ML-DFT (r2SCAN) gives CaAgSMn2 (space group Imm2) an interband ε2 (0.75 eV) of 19.
ML-HSE06+D3 gives Ga4TlNp2Te (space group I-42m) a volume of 22 Å³/atom.
ML-DFT (r2SCAN) predicts that Ti3VIr2O (space group Fd-3m) has a cohesive energy with spin-orbit coupling of 6.3 eV/atom.
ML-DFT (r2SCAN) gives GdYScSbO7 (space group Imma) (at 300 K) a lattice thermal conductivity (c) of 2.1 W/(m K).
ML-r2SCAN+rVV10 with HSE06 band edges predicts that F on S's site in SbS2 (space group C2/m) (in the growth that favours it most) (remark: further charges may be stable) has a formation energy with Fermi level at valence band top (charge +1) of -0.2 eV.
ML-DFT (r2SCAN) predicts that Y6MnZnC2 (space group Pc) has a universal anisotropy index of 0.17.
ML-hybrid DFT (HSE06) predicts that TeAs2O6 (space group P-31m) has a reflectance below the gap of 0.15.
ML-r2SCAN+U+rVV10 shifted to the HSE06 gap predicts that C12H24Sn2CuN6O24 (space group P-1) has an efficiency of an ideal solar cell 0.5 μm thick by direct absorption of 0 %.